# Predictions of a model fitted to DFT (not calculations)

TiO2(110) [P42/mnm] on tetragonal Zn3P2(001) was studied in ML-r2SCAN+rVV10 with HSE06 band edges, where its VBO (TiO2 − Zn3P2) equals -2.90 eV. Within an ML model of the study of adsorption in HSE06+D4 (starting from r2SCAN+rVV10's structures), a (111) slab of GaSbS in C2/c is found to have an adsorption energy E_ads of CO calculated using HSE06 with the D4 dispersion correction of -0.29 eV. Within ML-r2SCAN, magnesium zinc sulfide (Mg2ZnS3) in Cmc21 (temperature: 300) is found to have an isotopically pure average lattice thermal conductivity at 300 K (r2SCAN, BTE) of 14.7 W/(m·K). TaBSe in R-3m was studied in ML-r2SCAN+rVV10, where its predicted band gap equals 0.00 eV. Within ML-r2SCAN, melt-quenched amorphous SiSrTaON (18.2 at.% Si, 17 at.% Sr, 6.2 at.% Ta, 37.5 at.% O and 21.1 at.% N) (remark: a learned potential made the glass) is found to have a predicted electronic gap counting tail states of 2.93 eV. a SrTiO3/Sr0.5Ca0.5Hf0.25Sn0.75O3 heterostructure on a (001) NaTa0.25Sb0.75O3 substrate was studied in an ML model of a dielectric-dependent hybrid with spin–orbit coupling (remark: this method failed a lab check), where its CBO (Sr0.5Ca0.5Hf0.25Sn0.75O3 − SrTiO3) equals 1.39 eV. cubic MgS(100) on palmierite-type Ba3V2O8(01-12) was studied in ML-r2SCAN+rVV10 with HSE06 band edges, where its VBO (MgS − Ba3V2O8) equals 2.46 eV. Within ML-r2SCAN, Sr3Nb6Br2F18 in P-3m1 is found to have a predicted band gap of 1.48 eV. calcium lanthanum germanide (Ca5LaGe3) in P3m1 was studied in ML-r2SCAN, where its G equals 23.1 GPa. Within ML-r2SCAN, a (100) slab of aluminum bismuth ruthenium oxide (Al2Bi4Ru3O15) in I-42m (from the bulk band edges) is found to have an ionisation energy of 4.83 eV. Within ML-PBEsol, Ti6ON2 in P-31m is found to have a bulk resistivity at room temperature of 51 uOhm cm. Within ML-RPBE, a (0001) slab of Zr6In2SbN2O in P63/mmc is found to have an OOH adsorption energy (RPBE) of 2.00 eV. A fluorine atom occupying an oxygen lattice site in monoclinic bismuth scandium oxide (at the allowed chemical potentials that minimize its formation energy) was studied in ML-r2SCAN with HSE06 band edges (remark: further charges may be stable), where its midgap formation energy equals -0.12 eV. Within ML-r2SCAN, melt-quenched amorphous Ge-Se-Ga (40 at.% Se and 6 at.% Ga, balance Ge) (remark: a learned potential made the glass) is found to have a static dielectric constant of 20.7. amorphous Ge35As14Si9Te42 was studied in an ML model of a learned potential, where its ρ_mass equals 5.01 g/cc. a β-In0.5Ga1.5O3/β-Al0.5Ga1.5O3 heterostructure on a (−201) β-Ga2O3 substrate was studied in an ML model of a dielectric-dependent hybrid with spin–orbit coupling (remark: this method failed a lab check), where its VBO (β-In0.5Ga1.5O3 − β-Al0.5Ga1.5O3) equals 0.32 eV.